# Predictions of a model fitted to DFT for possibly hypothetical materials

Compound, Symmetry, Method, Phonon contribution to the static permittivity
CuCoAs2O7, P1, ML-r2SCAN+U and HSE06, 6.4
Sc2IrO6, P4_2/mnm, ML-r2SCAN and HSE06, 17.9
triclinic KGdMo2O8, -, ML-r2SCAN and HSE06, 6.7
FrMg2AlS4, I-42m, ML-r2SCAN and r2SCAN+rVV10, 3.28
RhSbSe4, C2/m, ML-r2SCAN+rVV10 and PBEsol+U, 4.56
Si10H16Li4N2O10, P-1, ML-r2SCAN and r2SCAN+rVV10, 1.68
GaNb3(PO4)6, C2/m, ML-r2SCAN+U and HSE06, 7.0
LiAgZr2F11, P-1, ML-r2SCAN and HSE06, 5.8
Cr2InBiO6, C2, ML-r2SCAN+U and HSE06, 19.6
Na2HfSe3, C2/m, ML-r²SCAN, 11.0
BaSbVO5, P-1, ML-r²SCAN, 7.6
Tl3SiTe3, P-1, ML-r²SCAN, 15.6
Pa4InGa3Se16, P4/mmm, ML-r2SCAN and r2SCAN+rVV10, 10.8
BeGa2H17C12, Pm, ML-r²SCAN, 0.75
Zn3Si2NiO8, R-3, ML-r²SCAN, 4.49
LiBi2Cl7, P-1, ML-r2SCAN and r2SCAN+rVV10, 11.5
Sn3O4F4, P-1, ML-r2SCAN and r2SCAN+rVV10, 6.1
MnFeSb4As4Se14, C2/m, ML-r2SCAN and PBEsol+U, 41.9
Bi2BePuO6, P21/c, ML-r2SCAN+U and HSE06, 36.1
SrGa4O7, Pmn2_1, ML-r²SCAN, 9.7
In2VF6, Fm-3m, ML-r2SCAN+U and HSE06, 24.2
BaLaZnTaO6, P1, ML-r²SCAN, 29.6
Ca2Mn2SnO8, C2/m, ML-r2SCAN+U and HSE06, 7.1
Y2Cu(MnO4)2(TeO3)2, P-1, ML-r2SCAN and HSE06, 7.7